Estimates from a network trained on simulations for real and hypothetical materials.

ML-DFT-r2SCAN run on (Lu,Ga)Ox-inserted amorphous SiO2/HfO2 (inserted cations: 50% Lu, 50% Ga) (remark: a learned potential made the glass; this method failed a lab check; the HfO2 is largely crystalline) finished: threshold shift = -0.083 V
ML-DFT-r2SCAN run on stack with a mixed oxide of aluminum (50%) and vanadium (50%) between amorphous SiO2 and amorphous HfO2 at a coverage of 10.9×10¹⁴ cations/cm² (remark: a learned potential made the glass; this method failed a lab check; the HfO2 is largely crystalline) finished: threshold shift = 0.029 V
ML-DFT-r2SCAN run on amorphous SiO2/HfO2 with an oxide layer of 50% Gd and 50% Nb, at 10.9×10¹⁴ cations/cm² (remark: a learned potential made the glass; this method failed a lab check; the HfO2 is largely crystalline) finished: threshold shift = -0.208 V
ML-DFT-r2SCAN run on (W,Mg)Ox-inserted amorphous SiO2/HfO2 (inserted cations: 75% W, 25% Mg) (remark: a learned potential made the glass; this method failed a lab check; the HfO2 is largely crystalline) finished: threshold shift = -0.194 V
ML-DFT-r2SCAN run on amorphous SiO2/HfO2 with an oxide layer of 75% Ba and 25% Bi (remark: a learned potential made the glass; this method failed a lab check; the HfO2 is largely crystalline) finished: threshold shift = -1.297 V
ML-DFT-r2SCAN run on (P,Ce)Ox-inserted amorphous SiO2/HfO2 (inserted cations: 75% P, 25% Ce) (remark: a learned potential made the glass; this method failed a lab check; the HfO2 is largely crystalline) finished: threshold shift = -0.635 V
ML-DFT-r2SCAN run on (Ca,Ba)Ox-inserted amorphous SiO2/HfO2 (inserted cations: 75% Ca, 25% Ba) (remark: a learned potential made the glass; this method failed a lab check; the HfO2 is largely crystalline) finished: threshold shift = -1.045 V
ML-DFT-r2SCAN run on (Li,Ti)Ox-inserted amorphous SiO2/HfO2 (inserted cations: 75% Li, 25% Ti) (remark: a learned potential made the glass; this method failed a lab check; the HfO2 is largely crystalline) finished: threshold shift = -0.780 V
ML-DFT-r2SCAN run on (Sc,Al)Ox-inserted amorphous SiO2/HfO2 (inserted cations: 50% Sc, 50% Al) (remark: a learned potential made the glass; this method failed a lab check; the HfO2 is largely crystalline) finished: threshold shift = -0.012 V
ML-DFT-r2SCAN run on amorphous SiO2/HfO2 with an oxide layer of 75% Nb and 25% Ac (remark: a learned potential made the glass; this method failed a lab check; the HfO2 is largely crystalline) finished: threshold shift = -0.288 V
ML-DFT-r2SCAN run on (Po,Li)Ox-inserted amorphous SiO2/HfO2 (inserted cations: 75% Po, 25% Li) (remark: a learned potential made the glass; this method failed a lab check; the HfO2 is largely crystalline) finished: threshold shift = -0.943 V
ML-DFT-r2SCAN run on (Ag,Sr)Ox-inserted amorphous SiO2/HfO2 (inserted cations: 75% Ag, 25% Sr) (remark: a learned potential made the glass; this method failed a lab check; the HfO2 is largely crystalline) finished: threshold shift = -1.058 V
ML-DFT-r2SCAN run on a-SiO2/cesium oxide/a-HfO2 heterostructure with an interlayer cation sheet density of 3.6×10¹⁴ cm⁻² (remark: a learned potential made the glass; this method failed a lab check; the HfO2 is largely crystalline) finished: threshold shift = -2.185 V
ML-DFT-r2SCAN run on (Pm,Ti)Ox-inserted amorphous SiO2/HfO2 (inserted cations: 75% Pm, 25% Ti) (remark: a learned potential made the glass; this method failed a lab check; the HfO2 is largely crystalline) finished: threshold shift = -0.407 V
ML-DFT-r2SCAN run on amorphous SiO2/HfO2 with an oxide layer of 50% Lu and 50% Zr (remark: a learned potential made the glass; this method failed a lab check; the HfO2 is largely crystalline) finished: threshold shift = -0.143 V
ML-DFT-r2SCAN run on stack with a mixed oxide of gallium (50%) and tin (50%) between amorphous SiO2 and amorphous HfO2 at a coverage of 3.6×10¹⁴ cations/cm² (remark: a learned potential made the glass; this method failed a lab check; the HfO2 is largely crystalline) finished: threshold shift = 0.045 V
ML-DFT-r2SCAN run on (La,Lu)Ox-inserted amorphous SiO2/HfO2 (inserted cations: 75% La, 25% Lu) (remark: a learned potential made the glass; this method failed a lab check; the HfO2 is largely crystalline) finished: threshold shift = -0.544 V
ML-DFT-r2SCAN run on (Ga,Nd)Ox-inserted amorphous SiO2/HfO2 (inserted cations: 50% Ga, 50% Nd) (remark: a learned potential made the glass; this method failed a lab check; the HfO2 is largely crystalline) finished: threshold shift = -0.307 V
ML-DFT-r2SCAN run on (Gd,Po)Ox-inserted amorphous SiO2/HfO2 (inserted cations: 75% Gd, 25% Po) (remark: a learned potential made the glass; this method failed a lab check; the HfO2 is largely crystalline) finished: threshold shift = -0.723 V
ML-DFT-r2SCAN run on (Li,Zr)Ox-inserted amorphous SiO2/HfO2 (inserted cations: 75% Li, 25% Zr) (remark: a learned potential made the glass; this method failed a lab check; the HfO2 is largely crystalline) finished: threshold shift = -0.739 V
ML-DFT-r2SCAN run on (Sr,P)Ox-inserted amorphous SiO2/HfO2 (inserted cations: 75% Sr, 25% P) (remark: a learned potential made the glass; this method failed a lab check; the HfO2 is largely crystalline) finished: threshold shift = -0.944 V
ML-DFT-r2SCAN run on (Ba,Yb)Ox-inserted amorphous SiO2/HfO2 (inserted cations: 50% Ba, 50% Yb) (remark: a learned potential made the glass; this method failed a lab check; the HfO2 is largely crystalline) finished: threshold shift = -0.917 V
ML-DFT-r2SCAN run on amorphous SiO2/HfO2 with an oxide layer of 75% Ge and 25% Al (remark: a learned potential made the glass; this method failed a lab check; the HfO2 is largely crystalline) finished: threshold shift = 0.022 V
ML-DFT-r2SCAN run on (Sr,Al)Ox-inserted amorphous SiO2/HfO2 (inserted cations: 75% Sr, 25% Al) (remark: a learned potential made the glass; this method failed a lab check; the HfO2 is largely crystalline) finished: threshold shift = -0.889 V